Approximate values from a learned model for possibly hypothetical materials.

Crystal, Method, Remark, Effective work function [eV]
PdHf on amorphous ZrO2, ML-DFT (r2SCAN), a learned potential made the glass; this method failed a lab check, 3.8
Re3Cr on amorphous ZrO2, ML-DFT (r2SCAN), a learned potential made the glass; this method failed a lab check, 4.2
largely disordered AgAl/a-ZrO₂ interface, ML-DFT (r2SCAN), a learned potential made the glass; this method failed a lab check, 3.6
CaSb/a-Al₂O₃ interface, ML-DFT (r2SCAN), a learned potential made the glass; this method failed a lab check, 3.5
Ni₃Zn/a-HfO₂ interface, ML-DFT (r2SCAN), a learned potential made the glass; this method failed a lab check, 4.1
Ni₃Fe/a-Al₂O₃ interface, ML-DFT (r2SCAN), a learned potential made the glass; this method failed a lab check, 4.4
Re₃Y/a-SiO₂ interface, ML-DFT (r2SCAN), a learned potential made the glass; this method failed a lab check, 3.4
AlSc/a-Al₂O₃ interface, ML-DFT (r2SCAN), a learned potential made the glass; this method failed a lab check, 3.5
Ag₃Re/a-ZrO₂ interface, ML-DFT (r2SCAN), a learned potential made the glass; this method failed a lab check, 4.1
Pb₃W/a-HfO₂ interface, ML-DFT (r2SCAN), a learned potential made the glass; this method failed a lab check, 4.1
Ti₃Sn/a-ZrO₂ interface, ML-DFT (r2SCAN), a learned potential made the glass; this method failed a lab check, 3.8
crystalline ScN/a-Al₂O₃ interface, ML-DFT (r2SCAN), a learned potential made the glass; this method failed a lab check, 3.9
crystalline TiAlN₂/a-SiO₂ interface, ML-DFT (r2SCAN), a learned potential made the glass; this method failed a lab check, 3.2
Re₃La/a-HfO₂ interface, ML-DFT (r2SCAN), a learned potential made the glass; this method failed a lab check, 3.4
"crystalline IrMo/a-HfSiO₄ interface, with 2 interfacial O atoms per nm²", ML-DFT (r2SCAN), a learned potential made the glass; this method failed a lab check, 4.9
"Zr₃Ti/a-ZrO₂ interface, with 7 interfacial O atoms per nm²", ML-DFT (r2SCAN), a learned potential made the glass; this method failed a lab check, 3.6
W3Ir on amorphous Al2O3 with 2 O/nm² between them, ML-DFT (r2SCAN), a learned potential made the glass; this method failed a lab check, 4.4
Re₃Si/a-HfO₂ interface, ML-DFT (r2SCAN), a learned potential made the glass; this method failed a lab check, 4.1
largely disordered CuSr on amorphous Al2O3, ML-DFT (r2SCAN), a learned potential made the glass; this method failed a lab check, 3.2
SbTa on amorphous HfO2 with 2 O/nm² between them, ML-DFT (r2SCAN), a learned potential made the glass; this method failed a lab check, 4.7
Hf₃In/a-Al₂O₃ interface, ML-DFT (r2SCAN), a learned potential made the glass; this method failed a lab check, 3.7
PtRe on amorphous Al2O3 with 7 O/nm² between them, ML-DFT (r2SCAN), a learned potential made the glass; this method failed a lab check, 6.2
Mo₃Cu/a-Al₂O₃ interface, ML-DFT (r2SCAN), a learned potential made the glass; this method failed a lab check, 4.0
Ni3Pt on amorphous HfSiO4, ML-DFT (r2SCAN), a learned potential made the glass; this method failed a lab check, 4.8